Surrogate-model predictions

## hexagonal NbAu2(11-20)/orthorhombic ZrPtGe(001) junction
ML-r2SCAN+rVV10 results
W_sep: 3.29 J m⁻²

## Ce(001) in contact with rutile-structured TiO2(101)
ML-r2SCAN+rVV10 results
remark: this method failed a lab check: a work of adhesion's change between two substrates
W_sep: 2.45 J m⁻²

## tetragonal Zr3Si(100)/hexagonal ZrTe(10-10) junction
ML-r2SCAN+rVV10 results
W_sep: 1.91 J m⁻²

## Fd-3m HfMo2(111) on C2/m Sc2Si2O7(110)
ML-r2SCAN+rVV10 results
remark: this method failed a lab check: work of separation
W_sep: 1.78 J m⁻²

## Pt(001) in contact with rock salt-structured TaN(110)
ML-r2SCAN+rVV10 results
remark: this method has passed no lab check, and failed one on pairs that react
W_sep: 4.5 J m⁻²

## orthorhombic ZrGe(001)/tetragonal Sn(101) junction
ML-r2SCAN+rVV10 results
W_sep: 1.59 J m⁻²

## cubic Ni(110)/cubic Si(111) junction
ML-r2SCAN+rVV10 results
remark: this method failed a lab check: work of separation
W_sep: 4.41 J m⁻²

## CuPd(110) in contact with quartz-structured GeO2(0001)
ML-r2SCAN+rVV10 results
remark: this method failed a lab check: a work of adhesion's change between two substrates
W_sep: 0.56 J m⁻²

## In(101) in contact with TaB(111)
ML-r2SCAN+rVV10 results
remark: this method has passed no lab check, and failed one on pairs that react
W_sep: 2.37 J m⁻²

## tetragonal PbTiO3(100)/tetragonal TeO2(100) junction
ML-r2SCAN+rVV10 results
W_sep: 1.12 J m⁻²

## cubic HfW2(111)/cubic ZrB12(111) junction
ML-r2SCAN+rVV10 results
W_sep: 8.23 J m⁻²

## I4/mcm CuAl2(101) on I4/m Hf5Te4(100)
ML-r2SCAN+rVV10 results
W_sep: 1.05 J m⁻²

## tetragonal Pd4Se(100)/hexagonal PbI2(0001) junction
ML-r2SCAN+rVV10 results
remark: this method failed a lab check: work of separation
W_sep: 0.91 J m⁻²

## hexagonal Dy(0001)/tetragonal Ir3Si(101) junction
ML-r2SCAN+rVV10 results
W_sep: 4.71 J m⁻²

## AgMg(110) on HfN(001) (rock salt structure)
ML-r2SCAN+rVV10 results
remark: this method has passed no lab check, and failed one on pairs that react
W_sep: 1.76 J m⁻²

## trigonal SiTe2(01-11)/cubic BaSnO3(100) junction
ML-r2SCAN+rVV10 results
remark: this method failed a lab check: work of separation
W_sep: 0.46 J m⁻²